Predictions of a model fitted to DFT for real and hypothetical materials:

barium strontium fluoride (Ba2SrF6) in Immm by ML-r2SCAN+SOC -> conduction spin splitting 0.0 meV
C7H7CaNO6 in C2/c by ML-r2SCAN+SOC -> conduction spin splitting 0.0 meV
rubidium thallium thorium chloride (RbTlThCl6) in P-31c by ML-r2SCAN+SOC -> conduction spin splitting 0.0 meV
CdPSe in P2_1/c by ML-r2SCAN+SOC -> conduction spin splitting 0.0 meV